Properties predicted by machine learning for materials that may not exist (not simulated directly).

ML-r2SCAN with HSE06 band edges gives WN on Si(111), with segregated H (remark: this method failed a lab check) a barrier height Φ<sub>Bn</sub> of 0.31 eV.
ML-r2SCAN+rVV10 predicts that Cd<sub>3</sub>BeSb<sub>6</sub>Se<sub>13</sub> [C2] has an E<sub>form</sub> of -0.40 eV per atom.
ML-HSE06 with spin-orbit coupling where it matters predicts that AlInAg2Te4 [I-42d] has a conduction-band effective mass of 0.122 m_e.
ML-r2SCAN+rVV10 gives AgSBr<sub>3</sub> [P-1] an E<sub>form</sub> of -0.18 eV per atom.
ML-r2SCAN+rVV10 predicts that K2TcCl6 [R-3] has a hole effective mass m<sub>p</sub>* of 3.4 m_e.
ML-HSE06 gives Ir<sub>4</sub>AgSi<sub>3</sub>P<sub>9</sub> [R3] a predicted bandgap of 0.71 eV.
ML-r²SCAN gives In<sub>5</sub>Si<sub>2</sub>(01-14) [P3m1] a work function of 4.09 eV.
ML-HSE06+SOC gives the Ga<sub>0.0625</sub>Al<sub>0.9375</sub>Sb–GaP<sub>0.625</sub>As<sub>0.375</sub> heterointerface on In<sub>0.375</sub>Ga<sub>0.625</sub>As(001) (remark: this method failed a lab check) a valence band offset of Al<sub>0.9375</sub>Ga<sub>0.0625</sub>Sb with respect to GaAs<sub>0.375</sub>P<sub>0.625</sub> of 0.53 eV.
ML-r²SCAN predicts that Bi<sub>2</sub>NiZn<sub>2</sub>Al<sub>2</sub> [P1] has a G-modulus of 25.4 GPa.
ML-r2SCAN+rVV10 predicts that amorphous AsSbTeSe (atomic ratio As:Sb:Te:Se = 27:16:35:22) (remark: a learned potential made the glass) has a modulus of elasticity in tension of 19.0 GPa.
ML-r2SCAN+rVV10 predicts that amorphous P67H24N9 at 1.746 g/cm³ (remark: a learned potential made the glass) has a per-atom formation energy of 0.06 eV per atom.
ML-r²SCAN gives crystalline Ir3Sc on amorphous ZrO2 with 2 O/nm² between them (remark: a learned potential made the glass) a work of separation with slabs frozen at the interface geometry of 3.95 J/m2.
ML-r²SCAN gives Pt<sub>4</sub>Ni<sub>5</sub>YLa<sub>2</sub> [Amm2] (remark: without LO-TO splitting) a highest optical phonon frequency at Γ of 275 cm^-1.
ML-r²SCAN gives MoSc<sub>2</sub>Dy<sub>2</sub>CaN<sub>6</sub> [Cmcm] a G-modulus of 131 GPa.
ML-r²SCAN predicts that In<sub>5</sub>CdRh<sub>6</sub> [P-3m1] has a Drude plasma energy ħΩ_p of 4.30 eV.
ML-r²SCAN predicts that Ta<sub>2</sub>Hf<sub>3</sub>GeN [P1] has an E<sub>form</sub> of -0.80 eV per atom.
ML-r2SCAN+rVV10 gives InRhCa [P2<sub>1</sub>/c] an E<sub>form</sub> of -0.58 eV per atom.
ML-r²SCAN gives MgCo3Te12S4 [P4/mcc] a resistivity ρ at 300 K of 131 μΩ cm.
ML-PBEsol+SOC predicts that CaBa4Se2 [I4/mmm] has a resistivity ρ at 300 K of 72 μΩ cm.
ML-r²SCAN predicts that AlGa3N3O12 [P-1] has a G-modulus of 40.0 GPa.
ML-r²SCAN gives Ga<sub>3</sub>Ra<sub>3</sub>P<sub>5</sub> [C2] a mean κ<sub>lat</sub> at room temperature with no phonon–isotope scattering (r2SCAN phonon BTE) of 1.17 W/m-K.
ML-r2SCAN+rVV10 gives amorphous Zn57Si43 oxide (remark: a learned potential made the glass) a per-atom formation energy of -2.31 eV per atom.
ML-r2SCAN+rVV10 predicts that amorphous N48Nb30Ba22 oxide (remark: a learned potential made the glass) has a modulus of elasticity in tension of 41.4 GPa.
ML-r2SCAN, from the Fermi surface gives Hf<sub>7</sub>Bi<sub>2</sub>Ca<sub>3</sub> [P6<sub>3</sub>/mmc] an average plasma frequency of 2.31 eV.
ML-r2SCAN+rVV10 with HSE06 band edges predicts that monolayer PtTe2 on NiSi2(111) (remark: this method failed a lab check) has a barrier height Φ<sub>Bn</sub> of 0.81 eV.
ML-r2SCAN+rVV10 gives In<sub>2</sub>Cu<sub>2</sub>Cs<sub>2</sub>Te<sub>5</sub> [I-4] a G-modulus of 12.8 GPa.
ML-r²SCAN predicts that a crystalline Pt<sub>3</sub>TaN<sub>4</sub>/a-HfO<sub>2</sub> gate stack (remark: a learned potential made the glass; this method failed a lab check) has an EWF of 4.69 eV.
ML-r²SCAN gives an amorphous SiO<sub>2</sub>–HfO<sub>2</sub> dielectric stack incorporating a layer of Ac–Tc–O with cation fractions of 50% Ac and 50% Tc (remark: a learned potential made the glass; this method failed a lab check; the HfO2 is largely crystalline) a threshold voltage shift ΔV<sub>th</sub> of -0.491 V.
ML-HSE06 predicts that oxygen on the cadmium site in ZnCdGe<sub>2</sub>P<sub>4</sub> [I-4] (remark: further charges may be stable) has a (+/0) charge transition level above the VBM of 0.38 eV.
ML-r²SCAN gives a (1 0 -2)-oriented surface of beryllium silicon nitride (BeSiN<sub>2</sub>) [P2<sub>1</sub>/c] an ionization potential (IP) of 6.03 eV.
ML-r2SCAN+rVV10 with HSE06 band edges gives zircon TbVO<sub>4</sub>(100)/trirutile ZnSb<sub>2</sub>O<sub>6</sub>(101) (remark: 4f levels left out) a valence band offset of TbVO<sub>4</sub> with respect to ZnSb<sub>2</sub>O<sub>6</sub> of -0.20 eV.
ML-r²SCAN gives In<sub>2</sub>Al<sub>2</sub>Be<sub>5</sub>Li<sub>2</sub>Te<sub>4</sub>S<sub>8</sub> [P-1] an electronic part of the relative permittivity (ε<sub>el</sub>) of 5.58.